About these data: all values are estimated by a machine-learned model of the named method and are neither calculated nor measured. Some random noise has been added.

The entry for TiAl(101) on CaO(001) with 10.2 C atoms per square nanometre between them (remark: this method failed a lab check: a work of adhesion's change between two substrates) records the ML-r2SCAN+rVV10 impurity-modified work of separation as 1.5 J/m^2.
System: Sn(100) in contact with α-cristobalite-structured SiO2(111) across an interface containing Cl impurities at 1.0e15 cm⁻² (remark: this method failed a lab check: a work of adhesion's change between two substrates); functional: ML-r2SCAN+rVV10; film-substrate work of separation (including relaxation, with the impurity remaining on the surface where it is more stable): 0.3 J/m^2.
Note on Sc(0001)/MgAl2O4(001) with 3.1 atoms of Cl per square nanometre between film and substrate (remark: this method failed a lab check: a work of adhesion's change between two substrates): relaxed film-substrate work of separation with ML-r2SCAN+rVV10 is 0.42 J/m^2.
Question: For Pt(111) on IrO2(110) with N at 3.8 atoms per nm² between them (remark: not checked against measurements), what is the work of separation (relaxed separated slabs minus the joined interface, per unit area, with the impurity on its preferred side) in ML-r²SCAN? Answer: 1.24 J/m^2.
Going by ML-r2SCAN+rVV10, the interfacial work of separation for TiN(001) on NbB(010) with 3.6 S atoms per square nanometre where the two meet (remark: this method has passed no lab check, and failed one on pairs that react) should be 0.79 J/m^2.
In this work, the work of separation for N-terminated Ta2N(-12-11) coated with Li(110), with a sheet density of 2.0e14 Cl atoms per cm² at the boundary (remark: not checked against measurements) at the ML-r²SCAN level is 2.1 J/m^2.
Note that the ML-r2SCAN+rVV10 work of separation (relaxed separated slabs minus the joined interface, per unit area, with the impurity on its preferred side) for Ta(110) deposited over 10.7 atoms/nm² of S on BeO(11-20) (remark: this method failed a lab check: a work of adhesion's change between two substrates) is about 0.3 J/m^2.
The relaxed separation work (lower of the values for leaving the impurity on the film or on the substrate) obtained with ML-r2SCAN+rVV10 for NbN(001) covered first with 9.4 atoms/nm² of O and then with Au(111) (remark: this method has passed no lab check, and failed one on pairs that react) is 0.7 J/m^2.
The ML-r²SCAN work of separation after relaxation for Au(001) on Si-terminated CoSi(111) with Cl at a coverage of 0.62 ML where the two meet (remark: not checked against measurements) is 0.12 J/m^2.
Within ML-r²SCAN, the relaxed separation work for Nb(110)/tetragonal zirconia-structured HfO2(101) with 1/3 ML of H between film and substrate (remark: not checked against measurements) comes to 1.2 J/m^2.
ML-r²SCAN | a film of TiN(001) on Al-terminated V2AlC(0001) with 1.3e15 atoms/cm² of P at the interface (remark: not checked against measurements) | relaxed work of adhesion | 1.15 J/m^2
Checked the ML-r2SCAN+rVV10 relaxed adhesion energy (work per area to split the interface, minimized over which surface keeps the impurity) for a layer of TiAl(101) on a substrate of CaO(001) with 1.5 atoms of Cl per square nanometre sandwiched between them (remark: this method failed a lab check: a work of adhesion's change between two substrates) and got 0.5 J/m^2.
For reference, the ML-r2SCAN+rVV10 relaxed separation work (lower of the values for leaving the impurity on the film or on the substrate) for Bi(0001) on NbO(110) with 6.0 atoms/nm² of O trapped beneath the film (remark: this method has passed no lab check, and failed one on pairs that react) is 0.8 J/m^2.
Result for a layer of Y(0001) on a substrate of Ta2C(01-11) with Si at 12.9 atoms per nm² sandwiched between them (remark: this method has passed no lab check, and failed one on pairs that react), ML-r2SCAN+rVV10 level, work of separation: 3.40 J/m^2.
Result for In(101) on ScB2(10-11) with 9.6 atoms/nm² of F trapped beneath the film (remark: this method has passed no lab check, and failed one on pairs that react), ML-r2SCAN+rVV10 level, interfacial work of separation (both surfaces relaxed, impurity retained by the one that binds it more strongly): 0.6 J/m^2.
ML-r2SCAN+rVV10 predicts the separation energy per unit area (after relaxation, impurity kept on the side that minimizes the energy) for Co(0001) on WO3(001) with 5.5 atoms/nm² of C trapped beneath the film (remark: this method failed a lab check: a work of adhesion's change between two substrates) to be 0.7 J/m^2.
We report the ML-r²SCAN interfacial work of separation (both surfaces relaxed, impurity retained by the one that binds it more strongly) for K(110) on GaN(10-10) with Zr at 5.7 atoms per nm² between them (remark: not checked against measurements) as about 0.7 J/m^2.
Checked the ML-r2SCAN+rVV10 work of separation (relaxed, with the impurity staying on whichever surface gives the lower energy) for an interface holding Mn at 0.88 monolayer coverage between Sn(100) and TiSi(001) (remark: this method has passed no lab check, and failed one on pairs that react) and got about 3.2 J/m^2.
